These calculated values have been blurred a little, so none is exact

Calculations on the N interstitial as a nearest neighbour of a single Ti atom replacing Hf in m-HfO2 with approximate HSE06 (remark: Ti_Hf–N_i can rearrange into a lower defect; N_i can rearrange into a lower defect) yield a binding energy (positive if they attract) (Ti_Hf(0) + N_i(+2) → Ti_Hf–N_i(+2)) of 0.71 eV.

With approximate HSE06, we obtain for F on the N sublattice next to a single C atom replacing Ga in wurtzite GaN an energy gain upon C_Ga(+1) + F_N(0) + e⁻ → C_Ga–F_N(0) of 1.39 eV.

With approximate HSE06, we obtain for the Sr-on-Zr substitution as a nearest neighbour of La at a site normally held by Zr in baddeleyite (ZrO2) (remark: the host may rearrange around La_Zr–Sr_Zr(0); the host may rearrange around Sr_Zr(0)) a binding energy of the neutral pair of 0.04 eV.

Calculations on B on Si's site next to B on Si's site in quartz (SiO2) (space group P3221) with approximate HSE06 yield a defect-pair binding energy for B_Si(-1) + B_Si(0) → B_Si–B_Si(-1) of 0.46 eV.

Calculations on Mg on Hf's site next to interstitial H in HfZrO4 (space group Pc) (an ordered alloy) with approximate HSE06 (remark: the host may rearrange around Mg_Hf–H_i(+2); a lower state of Mg_Hf–H_i(+2) may be missing; the host may rearrange around Mg_Hf(+1); a lower state of Mg_Hf(+1) may be missing) yield a binding energy associated with Mg_Hf(+1) + H_i(+1) → Mg_Hf–H_i(+2) of 0.77 eV.

With approximate HSE06, we obtain for magnesium in place of one aluminum atom next to a vacant aluminum site in α-Al2O3 (space group R-3c) (remark: Mg_Al–v_Al(-4) may not be converged; Mg_Al–v_Al can rearrange into a lower defect; v_Al can rearrange into a lower defect) a pair binding energy for a Fermi level at mid-gap of -1.23 eV.

Calculations on a complex of Mg in place of one Zn atom and Si substituting for Zn in wurtzite ZnO with approximate HSE06 yield a binding energy (positive if they attract) (between neutral defects) of 0.14 eV.

Calculations on a complex of B on the Si site and a missing Si atom in 4H-SiC with approximate HSE06 (remark: B_Si–v_Si(0) can rearrange into a lower defect; B_Si–v_Si can rearrange into a lower defect; v_Si can rearrange into a lower defect) yield a binding energy (positive if they attract) (B_Si(0) + v_Si(0) → B_Si–v_Si(0)) of 0.66 eV.